# Neural-network predictions for known or invented materials

Within ML-r²SCAN, PbSc2K2O6 (space group C2/m, monoclinic) is found to have a hole mass of 3.4 m_e.
Within ML-r²SCAN, Al2ZnP2S (space group Imm2, orthorhombic) is found to have a hole mass of 0.61 m_e.
Within ML-r²SCAN+rVV10, PH12C16IO (space group F-43m, cubic) is found to have a hole mass of 7.6 m_e.
Cs4Cu3AuS9O3 (space group Cc) was studied in ML-r²SCAN+rVV10, where its hole mass equals 8.9 m_e.
Sr4Sb2O (space group I-42d, tetragonal) was studied in ML-r²SCAN, where its hole mass equals 0.56 m_e.
Cr2Na3S4 (space group Pnma, orthorhombic) was studied in ML-r²SCAN, where its hole mass equals 8.8 m_e.
ZnMg3Na3KO6 (space group P21/c, monoclinic) was studied in ML-r²SCAN, where its hole mass equals 4.7 m_e.
Within ML-r²SCAN, Ti6CaNa18GeO25 (space group P21/c, monoclinic) is found to have a hole mass of 15.1 m_e.
Within ML-r²SCAN+U, MoV2Nb3MnMg2O14 (space group P2, monoclinic) is found to have a hole mass of 16.4 m_e.
Within ML-r²SCAN+U, TlInMo2O8 (space group C2/m) is found to have a hole mass of 3.3 m_e.
Within ML-r²SCAN, Cd2HgTl3F9 (space group C2/c, monoclinic) is found to have a hole mass of 3.08 m_e.
Within ML-r²SCAN+rVV10, CoPr6Br10 (space group R-3c, rhombohedral) is found to have a hole mass of 3.3 m_e.